ML estimates (not first-principles results)

We ran ML-r²SCAN+rVV10 shifted to the HSE06 gap on triclinic C<sub>19</sub>H<sub>16</sub>N<sub>2</sub>O<sub>2</sub> (No. 2) and found that its birefringence at 589 nm is 0.51.